Estimates for ideal, clean interfaces

Within ML-r2SCAN+rVV10, Nb$_{2}$AlC(10$\bar{1}$0) on BaTe$_{2}$(100) (remark: this method failed a lab check: work of separation) is found to have an ideal work of separation of 1 J/m^2.

Within ML-r2SCAN+rVV10, TaSb$_{2}$(20$\bar{1}$) on CsF(100) (remark: this method failed a lab check: work of separation) is found to have an ideal work of separation of 0.3 J/m^2.

Within ML-r2SCAN+rVV10, LaSe(100) on BaCu$_{2}$Se$_{2}$(100) (remark: this method failed a lab check: work of separation) is found to have an ideal work of separation of 1.4 J/m^2.

Fm-3m Ni(100) on Fm-3m HgF2(110) was studied in ML-r2SCAN+rVV10 (remark: this method failed a lab check: work of separation), where its ideal work of separation equals 2.5 J/m^2.

Within ML-r2SCAN+rVV10, SrCO$_{3}$(101) on ferroelectric orthorhombic HfO$_{2}$(100) is found to have an ideal work of separation of 1.2 J/m^2.

GeO$_{2}$(101) (rutile type) with an AgMg(110) overlayer was studied in ML-r2SCAN+rVV10 (remark: this method failed a lab check: a work of adhesion's change between two substrates), where its ideal work of separation equals 2.7 J/m^2.

Within ML-r2SCAN+rVV10, Fm-3m Ag(111) on Pm-3m NbIr3(110) is found to have an ideal work of separation of 3.1 J/m^2.

Within ML-r2SCAN+rVV10, tugarinovite-type WO$_{2}$(111) with an Ag(111) overlayer (remark: this method has passed no lab check, and failed one on pairs that react) is found to have an ideal work of separation of 1.2 J/m^2.

Ag$_{2}$BaGeS$_{4}$(001) on Ag$_{2}$O(100) was studied in ML-r2SCAN+rVV10, where its ideal work of separation equals 1.4 J/m^2.

Within ML-r2SCAN+rVV10, anti-anatase-type Mo$_{2}$N(101) with a Ni(001) overlayer (remark: this method has passed no lab check, and failed one on pairs that react) is found to have an ideal work of separation of 4 J/m^2.

TiO$_{2}$(112) (I4$_{1}$/amd) on Cu$_{3}$TaSe$_{4}$(110) was studied in ML-r2SCAN+rVV10, where its ideal work of separation equals 0.4 J/m^2.

Nb$_{3}$Si$_{2}$(110) on Ag$_{2}$GeS$_{3}$(100) was studied in ML-r2SCAN+rVV10 (remark: this method failed a lab check: work of separation), where its ideal work of separation equals 2.5 J/m^2.

Ni(111) on TeO2(101) (paratellurite structure) was studied in ML-r2SCAN+rVV10 (remark: this method failed a lab check: a work of adhesion's change between two substrates), where its ideal work of separation equals 1.4 J/m^2.

Within ML-r2SCAN+rVV10, Fe(100) on TlBiS$_{2}$(01$\bar{1}$2) (remark: this method failed a lab check: work of separation) is found to have an ideal work of separation of 2.1 J/m^2.

RhSi(110) on Dy(10$\bar{1}$0) was studied in ML-r2SCAN+rVV10, where its ideal work of separation equals 3.4 J/m^2.

Ta$_{2}$C(10$\bar{1}$0) on LiPd(10$\bar{1}$0) was studied in ML-r2SCAN+rVV10, where its ideal work of separation equals 4.2 J/m^2.

Within ML-r2SCAN+rVV10, R-3 BaSnF6(10-10) on R-3c IrF3(10-14) is found to have an ideal work of separation of 1.1 J/m^2.

I4/mmm WSi2(110) on P6/mmm SrPd5(10-10) was studied in ML-r2SCAN+rVV10, where its ideal work of separation equals 3.7 J/m^2.

P63/mmc Hf(10-10) on R-3c InBO3(10-14) was studied in ML-r2SCAN+rVV10 (remark: this method failed a lab check: work of separation), where its ideal work of separation equals 2.6 J/m^2.

Within ML-r2SCAN+rVV10, TiC(100) on Ca(111) is found to have an ideal work of separation of 1.8 J/m^2.

Within ML-r2SCAN+rVV10, Pm-3m TiRu(111) on Fm-3m TaN(100) is found to have an ideal work of separation of 3.5 J/m^2.

Within ML-r2SCAN+rVV10, Pd$_{2}$B(110) on AlB2-type YSi$_{2}$(11$\bar{2}$0) is found to have an ideal work of separation of 2.4 J/m^2.

PtAl(111) on MgAl$_{2}$Se$_{4}$(0001) was studied in ML-r2SCAN+rVV10 (remark: this method failed a lab check: work of separation), where its ideal work of separation equals 0.9 J/m^2.

Within ML-r2SCAN+rVV10, Cu(100) on AuBr(001) (remark: this method failed a lab check: work of separation) is found to have an ideal work of separation of 0.6 J/m^2.